- Ba2HoGaSe5 (Cmc21): ML-r²SCAN+rVV10 hole mass 1.02 m_e
- CoSnF7 (C2221): ML-r²SCAN+U+rVV10 hole mass 11.4 m_e
- monoclinic C9H24Ga2N2 (#13): ML-r²SCAN+rVV10 hole mass 6.5 m_e
- rhombohedral CuInP2Se6 (#148): ML-r²SCAN+rVV10 hole mass 1.48 m_e
- monoclinic C12H8BrFO (#9): ML-r²SCAN+rVV10 hole mass 8.0 m_e
- NaTbP4O12 (C2/c): ML-r²SCAN hole mass 13.0 m_e
- triclinic RbInI3 (#2): ML-r²SCAN+rVV10 hole mass 2.10 m_e
- triclinic C15H14O5S (#2): ML-r²SCAN+rVV10 hole mass 8.7 m_e
- orthorhombic Cs3FeBi2 (#72): ML-r²SCAN+rVV10 hole mass 1.80 m_e
- rhombohedral PbIn6Cl8 (#148): ML-r²SCAN+rVV10 hole mass 2.51 m_e
- triclinic C8H6FNO (#2): ML-r²SCAN+rVV10 hole mass 7.4 m_e
- monoclinic SrMgGe2O6 (#15): ML-r²SCAN hole mass 3.8 m_e
- CsPdF5 (Imma): ML-r²SCAN hole mass 2.65 m_e
- triclinic La6Sb2Se3S3 (#1): ML-r²SCAN+rVV10 hole mass 0.88 m_e
- cubic Ca2Zn4Te3As6 (#225): ML-r²SCAN hole mass 0.62 m_e
- monoclinic In2Ac2PuS6 (#12): ML-r²SCAN+rVV10 hole mass 0.95 m_e